| compound | space group | functional | remark | result |
|---|---|---|---|---|
| film of 4H silicon carbide (11-20) on indium monoselenide (0001) (P-6m2) | - | ML-r2SCAN+rVV10 with HSE06 band edges | - | valence-band offset (SiC minus InSe) -0.33 eV |
| orthorhombic MnNiSi | #62 | ML-r2SCAN, quasi-harmonic to first order | - | r2SCAN-calculated average linear thermal expansivity at T = 300 K 11.5 ppm/°C |
| (0 1 1) orthorhombic PtV surface | #62 | ML-DFT-r2SCAN | - | E_ads of NH3 (r2SCAN) -1.17 eV |
| hexagonal Hf2HgNb | #194 | ML-DFT-r2SCAN | - | r2SCAN plasma frequency 4.08 eV |
| (1 1 1) cubic ZrTi4In surface | #216 | ML-RPBE | - | ΔE_H (RPBE) -1.09 eV |
| tetragonal Sc3CoCu2 | #123 | ML-DFT-r2SCAN | - | B0 96 GPa |
| monoclinic KCuNiF6 | #10 | ML-r2SCAN+U | - | formation energy from the elements -2.23 eV per atom |
| orthorhombic HfTiZn8Co2Rh2 | #71 | ML-DFT-r2SCAN | without LO-TO splitting | highest Γ-point phonon frequency 290 cm^-1 |